Surrogate-model predictions

[surrogate r2SCAN+rVV10] TaO₂(100) (P4₂/mnm)/HfO₂(001) (Pbca) interface (remark: this method failed a lab check: work of separation): work of separation = 2.06 J m⁻²
[surrogate r2SCAN+rVV10] ZnRh₂O₄(111) (Fd-3m)/Ba₄Ta₂O₉(0001) (P6₃/m) interface: work of separation = 1.73 J m⁻²